film of LaSi₂ on CdSe(0001̄); ML-r²SCAN; interface energy per unit area: -1.28 J/m^2
Hf₂MnCo₅B₂ (P4/mbm); ML-r²SCAN; bulk modulus B_0: 217 GPa
melt-quenched amorphous HfSiAlOx (Hf:Si:Al = 39:31:30); ML-r2SCAN+rVV10 (remark: a learned potential made the glass); density ρ: 5.46 g/cm3
K2SrVB5O12 (P21); ML-r²SCAN; CBM effective mass: 24.1 m_e
ErAsTe (Pnma), As and Te on each other's sites, charge: 0; ML-r²SCAN; formation energy of a close antisite pair: 1.20 eV
melt-quenched amorphous Sn–Nb–Te–Se (37 at.% Sn, 25 at.% Nb, 13 at.% Te and 25 at.% Se); ML-r²SCAN (remark: a learned potential made the glass); DC dielectric constant: 26.9
TiAl(101) [P4/mmm] on top of BaAgSb(0001) [P6₃/mmc]; ML-r2SCAN+rVV10 with HSE06 band edges (remark: this method failed a lab check); E_c − E_F at the interface: 0.84 eV
Ca₃LaCoHf₅Ti₆O₂₈ (P1); ML-HSE06; estimated VBM–CBM gap: 3.92 eV